Rough figures, taken from calculations and perturbed at random.

The approximate hybrid DFT (HSE06) result for the metastable transition level below conduction band (-1/-2) of the Y–vacancy complex (Y<sub>Hf</sub>–V<sub>O</sub>) in ordered Hf<sub>0.5</sub>Zr<sub>0.5</sub>O<sub>2</sub> (Pc, monoclinic, alloy in an ordered configuration) is 0.1 eV.
Property: migration barrier (in all three dimensions); system: diffusion of N-site As via N vacancies in gallium nitride GaN (q=+1); approximate DFT (r2SCAN) value: 4.63 eV.
Next is the Cd–N complex (Cd<sub>In</sub>–N<sub>P</sub>) in indium phosphide InP, where approximate hybrid DFT (HSE06) puts the binding energy (positive if they attract) (between neutral defects) at about -0.1 eV.
The segregation energy (from the interior of Ge) for substitutional Sb on Ge or Si sites at the Ge/Si(110) interface (at a coverage of 0.8 × 10¹⁴ atoms cm⁻²), according to approximate DFT (r2SCAN), is -0.02 eV.
The approximate DFT (r2SCAN) number for the upper bound on the migration barrier (within the (1 0 0) plane) of Zn migration by the vacancy mechanism in NiSi (Pnma, orthorhombic, on Ni's site, paired with a vacancy of Ni) is 2.3 eV.
The approximate hybrid DFT (HSE06) binding energy (positive if they attract) (between neutral defects) for the Mg–Ga complex (Mg<sub>Ga</sub>–Ga<sub>i</sub>) in gallium nitride GaN (remark: Mg_Ga–Ga_i(+2) has rearranged away from the named sites) is about 4.9 eV.
In this work, the transition level above valence band (+2/0) for Cl on Se's site next to In on Zn's site in zinc-blende ZnSe (F-43m) at the approximate DFT (r2SCAN) level is about 1.3 eV.
The approximate DFT (r2SCAN) number for the segregation energy per defect of Ru (11-22) GB with C_i (site 1) + O_i (site 3) is about -0.89 eV.
